* amorphous 49.1HfO2–22.7Ta2O5–28.2BaO (mol%): ML-r2SCAN+rVV10 (remark: a learned potential made the glass) density 7.74 g/cm³
* amorphous Ge48Sb14Se38: ML-r2SCAN+rVV10 (remark: a learned potential made the glass) density 5.06 g/cm³
* amorphous Co51B30Ni19: ML-DFT-r2SCAN (remark: a learned potential made the glass) density 8.07 g/cm³
* amorphous 70TeO2–30GeO2 (mol%): ML-r2SCAN+rVV10 (remark: a learned potential made the glass) density 5.22 g/cm³
* amorphous 80SiO2–20TiO2 (mol%): ML-r2SCAN+rVV10 (remark: a learned potential made the glass) density 2.40 g/cm³
* amorphous As42Sb11Ge12Te35: ML-r2SCAN+rVV10 (remark: a learned potential made the glass) density 5.35 g/cm³
* amorphous 19.8Ta2O5–33.5TeO2–31.1TiO2–15.6SiO2 (mol%): ML-r2SCAN+rVV10 (remark: a learned potential made the glass) density 5.48 g/cm³
* amorphous Sn66Zr30Zn4 oxide: ML-r2SCAN+rVV10 (remark: a learned potential made the glass) density 6.18 g/cm³
* amorphous Mg83Co17: ML-DFT-r2SCAN (remark: a learned potential made the glass) density 2.55 g/cm³
* amorphous Si0.78Y0.22O0.793N0.732: ML-r2SCAN+rVV10 (remark: a learned potential made the glass) density 3.40 g/cm³
* amorphous Co72B17Fe11: ML-DFT-r2SCAN (remark: a learned potential made the glass) density 8.32 g/cm³
* amorphous Hf57Te43 oxynitride with 39% N: ML-r2SCAN+rVV10 (remark: a learned potential made the glass) density 7.76 g/cm³
* amorphous Si63Cr20Ti17 oxide: ML-r2SCAN+rVV10 (remark: a learned potential made the glass) density 2.77 g/cm³
* amorphous Hf0.71Mg0.25Al0.04O0.659N0.714: ML-r2SCAN+rVV10 (remark: a learned potential made the glass) density 8.51 g/cm³
* amorphous Ni67Ti12Ta21: ML-DFT-r2SCAN (remark: a learned potential made the glass) density 10.86 g/cm³
* amorphous Si0.93B0.07O0.863N0.735: ML-r2SCAN+rVV10 (remark: a learned potential made the glass) density 2.62 g/cm³
* amorphous W75Fe25 oxynitride with 19% N: ML-r2SCAN+rVV10 (remark: a learned potential made the glass) density 6.44 g/cm³
* amorphous Al40Hf35Mg25 oxide: ML-r2SCAN+rVV10 (remark: a learned potential made the glass) density 5.89 g/cm³
* amorphous 37.9Bi2O3–51GeO2–11TiO2 (mol%): ML-r2SCAN+rVV10 (remark: a learned potential made the glass) density 6.92 g/cm³
* amorphous 71.9TiO2–24ZrO2–4.2Ta2O5 (mol%): ML-r2SCAN+rVV10 (remark: a learned potential made the glass) density 4.74 g/cm³
* amorphous Ni63Si29P8 oxide: ML-r2SCAN+rVV10 (remark: a learned potential made the glass) density 3.91 g/cm³
* amorphous 24.2In2O3–43.5WO3–32.3HfO2 (mol%): ML-r2SCAN+rVV10 (remark: a learned potential made the glass) density 7.15 g/cm³
* amorphous Te52La48 oxynitride with 7% N: ML-r2SCAN+rVV10 (remark: a learned potential made the glass) density 5.75 g/cm³
* amorphous Si0.73Mg0.27O0.938N0.528: ML-r2SCAN+rVV10 (remark: a learned potential made the glass) density 2.77 g/cm³
* amorphous Sn63N37: ML-DFT-r2SCAN (remark: a learned potential made the glass) density 6.03 g/cm³
* amorphous Ge50B37Y13 oxide: ML-r2SCAN+rVV10 (remark: a learned potential made the glass) density 3.58 g/cm³
* amorphous In30Sb3Te67: ML-r2SCAN+rVV10 (remark: a learned potential made the glass) density 5.75 g/cm³
* amorphous Ge13Se87: ML-r2SCAN+rVV10 (remark: a learned potential made the glass) density 4.18 g/cm³
* amorphous Ga25In56S19: ML-r2SCAN+rVV10 (remark: a learned potential made the glass) density 5.86 g/cm³
* amorphous 35La2O3–32Al2O3–33Ta2O5 (mol%): ML-r2SCAN+rVV10 (remark: a learned potential made the glass) density 6.26 g/cm³
* amorphous Hf0.92Al0.08O1.377N0.388: ML-r2SCAN+rVV10 (remark: a learned potential made the glass) density 9.44 g/cm³
* amorphous Mg38Si26Al22Ta14 oxide: ML-r2SCAN+rVV10 (remark: a learned potential made the glass) density 3.94 g/cm³